{"compound": "Zr3Np3AsBr12", "space_group": "R-3", "method": "ML-r2SCAN+rVV10", "stiffness coefficient c11 [GPa]": 45}
{"compound": "Ru4Al3Si", "space_group": "Pmmm", "method": "ML-r²SCAN", "stiffness coefficient c11 [GPa]": 403}
{"compound": "Y₇Al₂SnRu₂", "space_group": "P6₃/mmc, no. 194", "method": "ML-r²SCAN", "stiffness coefficient c11 [GPa]": 114}
{"compound": "Zr₃CSb", "space_group": "Cmmm, no. 65", "method": "ML-r²SCAN", "stiffness coefficient c11 [GPa]": 227}
{"compound": "Sc₃Hf₂Al₃", "space_group": "Immm, no. 71", "method": "ML-r²SCAN", "stiffness coefficient c11 [GPa]": 124}
{"compound": "Y₃ZnIn₇Ga₃", "space_group": "P4/mmm, no. 123", "method": "ML-r²SCAN", "stiffness coefficient c11 [GPa]": 99}
{"compound": "Ga₅HfAl₆", "space_group": "Immm, no. 71", "method": "ML-r²SCAN", "stiffness coefficient c11 [GPa]": 135}
{"compound": "GaAsSe₃S", "space_group": "P1, no. 1", "method": "ML-r2SCAN+rVV10", "stiffness coefficient c11 [GPa]": 49}
{"compound": "ordered Hf₀.₅Zr₀.₅Pd₃", "space_group": "P4/mmm, no. 123", "method": "ML-r²SCAN", "stiffness coefficient c11 [GPa]": 289}
{"compound": "CaYAlSiO₆", "space_group": "Pc, no. 7", "method": "ML-r²SCAN", "stiffness coefficient c11 [GPa]": 373}
{"compound": "Ba₁₀Sr₃In₂As₂O₁₉", "space_group": "P1̄, no. 2", "method": "ML-r²SCAN", "stiffness coefficient c11 [GPa]": 128}
{"compound": "Co₃RuSi₈", "space_group": "Pm3̄m, no. 221", "method": "ML-r²SCAN", "stiffness coefficient c11 [GPa]": 266}